A fitted model's guesses

ML-HSE06+SOC run on MgS0.875Se0.0625Te0.0625/In0.0625Al0.3125Ga0.625As on Si0.96875Ge0.03125(001) (remark: this method failed a lab check) finished: electron barrier from the first layer into the second = -0.07 eV
ML-HSE06+SOC run on In0.1875Al0.8125N/Al0.625Ga0.375N on GaN(0001) (remark: this method failed a lab check) finished: electron barrier from the first layer into the second = 0.44 eV
ML-HSE06+SOC run on GaP0.375Sb0.625/In0.0625Al0.125Ga0.8125P on GaAs(001) (remark: this method failed a lab check) finished: electron barrier from the first layer into the second = -0.19 eV
ML-HSE06+SOC run on In0.5625Al0.4375P/InAs on InP(001) (remark: this method failed a lab check) finished: electron barrier from the first layer into the second = -0.87 eV
ML-HSE06+SOC run on Ge0.96875Sn0.03125/Si0.71875Ge0.28125 on Si(001) (remark: this method failed a lab check) finished: electron barrier from the first layer into the second = -0.28 eV
ML-HSE06+SOC run on junction between InAs and In0.8125Ga0.1875As0.625P0.375, pseudomorphic on Al0.3125Ga0.6875Sb(001) (remark: this method failed a lab check) finished: electron barrier from the first layer into the second = 0.18 eV
ML-HSE06+SOC run on junction between GaAs1−xSbx (x = 0.5625) and In0.25Al0.0625Ga0.6875As, pseudomorphic on InP(001) (remark: this method failed a lab check) finished: electron barrier from the first layer into the second = -0.36 eV
ML-HSE06+SOC run on junction between In0.9375Ga0.0625As0.9375Sb0.0625 and InAs0.625P0.1875Sb0.1875, pseudomorphic on GaSb(110) (remark: this method failed a lab check) finished: electron barrier from the first layer into the second = 0.14 eV
ML-HSE06+SOC run on junction between InxGa1−xAs (x = 0.25) and ZnxMg1−xS (x = 0.4375), pseudomorphic on GaAs(001) (remark: this method failed a lab check) finished: electron barrier from the first layer into the second = 0.64 eV
ML-HSE06+SOC run on junction between Ge1−xSnx (x = 0.125) and Si1−xGex (x = 0.5), pseudomorphic on Si0.75Ge0.25(001) (remark: this method failed a lab check) finished: electron barrier from the first layer into the second = -0.08 eV
ML-HSE06+SOC run on In0.5625Ga0.4375As/In0.5Al0.3125Ga0.1875As on In0.625Al0.375As(001) (remark: this method failed a lab check) finished: electron barrier from the first layer into the second = 0.33 eV
ML-HSE06+SOC run on junction between HgxCd1−xS (x = 0.125) and InxAl1−xSb (x = 0.1875), pseudomorphic on In0.875Al0.125P(110) (remark: this method failed a lab check) finished: electron barrier from the first layer into the second = 0.78 eV